Estimated by a model fitted to DFT

{"compound": "bixbyite Y2O3", "system": "interstitial Na paired with the O monovacancy at nearest-neighbour distance", "method": "ML-estimated HSE06", "remark": "shallow levels aren't counted", "0/-1 level relative to the VBM [eV]": 5.55}
{"compound": "GaP", "system": "S(i) [-2], zinc-blende", "method": "estimated HSE06", "kinetic barrier to long-range diffusion [eV]": 1.12}
{"compound": "bixbyite In2O3", "system": "V_In defect and a vacancy left by a missing In atom on neighbouring sites", "method": "estimated HSE06", "binding energy (positive if they attract) (v_In(-3) + v_In(0) → v_In–v_In(-3)) [eV]": 1.02}
{"compound": "alpha-quartz SiO2", "space_group": "P3221", "system": "complex of the B_Si substitutional defect and one C atom in an interstitial position at nearest-neighbour separation", "method": "ML-predicted HSE06", "charge-neutral pair binding energy [eV]": 4.5}
{"compound": "4H-SiC", "space_group": "P63mc", "system": "Al_Si-N_Si pair", "method": "ML-predicted HSE06", "fixed-charge binding energy for Al_Si(-1) + N_Si(-1) → Al_Si–N_Si(-2) [eV]": -0.11}
{"compound": "bulk 2H-MoS2", "system": "substitutional Ti on the Mo sublattice beside Re on the Mo site", "method": "ML-predicted HSE06", "remark": "shallow levels aren't counted", "transition level above valence band (0/-1) [eV]": 0.21}
{"compound": "BAs", "space_group": "F-43m", "system": "Ta migration by the vacancy mechanism, zinc-blende, on B's site, paired with a vacancy of B, charge +1", "method": "ML-estimated r2SCAN", "long-range migration barrier [eV]": 3.99}
{"compound": "SnO2", "space_group": "P42/mnm", "system": "Ta atom at an interstitial site [+4], rutile", "method": "ML-HSE06", "activation energy for migration [eV]": 1.23}
{"compound": "polar orthorhombic HfO2", "system": "S interstitial with charge 0", "method": "surrogate r2SCAN", "migration enthalpy [eV]": 0.92}
{"compound": "HfSiO4", "space_group": "I41/amd", "system": "complex of Ga on the O site and a La atom occupying a Si site", "method": "ML-estimated HSE06", "binding energy associated with Ga_O(-2) + La_Si(-1) → Ga_O–La_Si(-3) [eV]": -0.21}
{"compound": "2H-WS2", "space_group": "P63/mmc", "system": "Re on W's site next to interstitial Li", "method": "surrogate HSE06", "fixed-charge binding energy (q = +2) [eV]": -0.62}
{"compound": "Ge-I", "system": "1NN complex of S occupying one Ge site with one Be atom in place of a host Ge atom", "method": "ML-HSE06", "complex binding energy with E_F at the valence band's top [eV]": 1.41}